Machine-learning estimates, not calculations

* C (space group Fd-3m), nearest-neighbour pair of the Ge_C substitutional defect and an empty C lattice site: ML-predicted HSE06 energy released by the reaction Ge_C(0) + v_C(-2) → Ge_C–v_C(-2) 8.46 eV
* beta-Ga$_2$O$_3$, vanadium interstitial defect adjacent to a Mg-on-Ga substitution: ML-predicted HSE E$_{bind}$ for E$_F$ = E$_v$ + E$_g$/2 (> 0 is attractive) 1.4 eV
* InGaZnO4 (space group P2/m), 1NN complex of substitutional Nb on the Ga site with one Ba atom in place of a host In atom, an ordered alloy: surrogate HSE06 binding energy associated with Ba_In(0) + Nb_Ga(+2) → Ba_In–Nb_Ga(+2) 0.22 eV
* α-quartz SiO2, Ge at a Si site paired with a N_i interstitial: ML-HSE06 energy lowering upon pairing, Ge_Si(0) + N_i(-1) → Ge_Si–N_i(-1) 0.33 eV
* zinc-blende InP (space group F-43m), single Sc atom replacing In adjacent to one Na atom in place of a host In atom: ML-estimated HSE06 binding energy with pair and constituents neutral 0.11 eV
* β-Si3N4 (space group P63/m), Ag-on-Si substitution in the first coordination shell of substitutional Fe on the Si site: estimated HSE06 complex binding energy for total charge -2 0.2 eV
* monoclinic ZrO2 (space group P21/c), 1NN complex of Ba on the Zr sublattice with Sc at a site normally held by Zr: ML-predicted HSE06 binding energy for all-neutral constituents 1.03 eV
* monoclinic HfO2, P in place of one O atom paired with Sn on the Hf site: ML-estimated HSE06 binding energy for P_O(-1) + Sn_Hf(0) → P_O–Sn_Hf(-1) 0.83 eV
* CuAu-I ordered InGaAs2, single Ga interstitial and Nb at a site normally held by Ga side by side, an ordered alloy: surrogate HSE06 association energy for Nb_Ga(0) + Ga_i(+1) → Nb_Ga–Ga_i(+1) 0.64 eV
* germanium, N on Ge's site next to interstitial N: ML-predicted HSE06 charge-conserving binding energy for N_Ge(0) + N_i(0) → N_Ge–N_i(0) 2.08 eV
* cuprite Cu2O, aluminum in place of one copper atom paired with tantalum substituting for copper: ML-predicted HSE06 pair binding energy for a Fermi level at mid-gap -0.2 eV
* molybdenite (MoS2) (space group P63/mmc), N_S substitution paired with a missing S atom: ML-HSE06 pair binding energy (N_S(0) + v_S(0) + h⁺ → N_S–v_S(+1)) 0.76 eV
* hexagonal GaN, extra Be atom between lattice sites immediately neighbouring the Ta_Ga substitutional defect: ML-HSE06 neutral complex dissociation energy 0.79 eV
* zinc-blende GaAs, Ag substituting for Ga and Sn at a site normally held by Ga on neighbouring sites: ML-estimated HSE06 binding energy (positive if they attract) (Fermi level at the conduction band's bottom) 0.55 eV
* α-BeO, Y atom occupying a Be site next to a Cu_i interstitial: ML-predicted HSE06 binding energy of the complex formed via Y_Be(0) + Cu_i(-1) → Y_Be–Cu_i(-1) 2.38 eV
* MgO (space group Fm-3m), Nb on Mg's site next to P on O's site: ML-predicted HSE06 binding energy (positive if they attract) (between neutral defects) 3.83 eV
* c-Si, complex of substitutional C on the Si sublattice and substitutional O on the Si sublattice: surrogate HSE06 binding energy (positive if they attract) (C_Si(0) + O_Si(+1) → C_Si–O_Si(+1)) 0.99 eV
* α-Al2O3, Hf on Al's site next to K on Al's site: ML-predicted HSE06 binding energy for Hf_Al(+1) + K_Al(0) → Hf_Al–K_Al(+1) 0.75 eV
* bixbyite Sc2O3, substitutional Si on the Sc site adjacent to an extra Mn atom between lattice sites: ML-HSE06 binding energy (positive if they attract) (Fermi level at mid-gap) 0.7 eV
* rutile SnO2, nearest-neighbor pair of a Cr_i interstitial and a Co atom at an interstitial site: estimated HSE06 energy released by the reaction Co_i(+1) + Cr_i(+2) → Co_i–Cr_i(+3) -0.39 eV
* SiGe, ordered as zinc blende (the real alloy is random), first-neighbour pair formed by a vacant Ge site and the Ru_Ge substitutional defect: estimated HSE06 binding energy (positive if they attract) (between neutral defects) 1.56 eV
* orthorhombic Si2N2O, Fe replacing a Si atom paired with N at an O site: ML-HSE06 binding energy at E_F = the valence band's top 1.36 eV
* wurtzite AlN, nearest-neighbour configuration of Ta at a site normally held by Al and Ta substituting for Al: ML-HSE06 binding energy at E_F = mid-gap -1.22 eV
* bixbyite In2O3, one Ge atom in place of a host In atom next to interstitial Cu: estimated HSE06 defect-pair binding energy for Ge_In(+1) + Cu_i(+1) → Ge_In–Cu_i(+2) -0.02 eV